Calculated results with some random noise added

approximate DFT-HSE06 run on wurtzite AlN [P63mc], C on N's site (remark: C_N(+4) may not be converged) finished: (1+/4+) transition level above the valence band = 0.49 eV
approximate DFT-HSE06 run on 4H-SiC [P63mc], Mg on Si's site next to N on C's site finished: (0/1+) donor level above the valence band = 0.13 eV